Machine-learning estimates for materials that may not exist (not first-principles results)

ML-r²SCAN+rVV10 predicts that Na2Se(110) [Fm-3m] grown on HfSe2(0001) [P-3m1] (remark: this method failed a lab check) has an ideal work of separation of 0.3 J m-2. ML-r²SCAN+rVV10 predicts that BN(110) [F-43m] grown on HfN(100) [Fm-3m] (remark: this method failed a lab check) has an ideal work of separation of 1.8 J m-2. ML-r²SCAN+rVV10 gives NbB2(0001) [P6/mmm] grown on CuPN2(100) [I-42d] (remark: this method failed a lab check) an ideal work of separation of 4.0 J m-2. ML-r²SCAN+rVV10 predicts that P41212 Ti5Si4(001) on Fm-3m CaO(100), fit 2 (remark: this method failed a lab check) has an ideal work of separation of 1.4 J m-2. ML-r²SCAN+rVV10 gives Mo2B(211) [I4/mcm] grown on LaCuO2(01-12) [R-3m] (remark: this method failed a lab check) an ideal work of separation of 1.8 J m-2. ML-r²SCAN+rVV10 gives Immm Sr2PdO3(001) on P-3m1 Ag2BaS2(0001) (remark: this method failed a lab check) an ideal work of separation of 0.9 J m-2. ML-r²SCAN+rVV10 gives KMgF3(100) [Pm-3m] grown on BaMoO3(100) [Pm-3m] (remark: this method failed a lab check) an ideal work of separation of 1.9 J m-2. ML-r²SCAN+rVV10 predicts that W(110) [Im-3m] grown on Ga2O3(100) [C2/m] (remark: this method failed a lab check) has an ideal work of separation of 1.8 J m-2. ML-r²SCAN+rVV10 gives Li2CN2(101) [I4/mmm] grown on Ac2O3(0001) [P-3m1] (remark: this method failed a lab check) an ideal work of separation of 0.9 J m-2. ML-r²SCAN+rVV10 gives TiSi2(010) [Cmcm] grown on PdGe(111) [Pnma], fit 3 (remark: this method failed a lab check) an ideal work of separation of 2.8 J m-2. ML-r²SCAN+rVV10 predicts that MoS2(0001) [P63/mmc] grown on CdS(100) [F-43m] (remark: this method failed a lab check) has an ideal work of separation of 0.3 J m-2. ML-r²SCAN+rVV10 predicts that SrTiO3(100) [Pm-3m] grown on InTaO4(11-1) [P2/c] (remark: this method failed a lab check) has an ideal work of separation of 1.7 J m-2.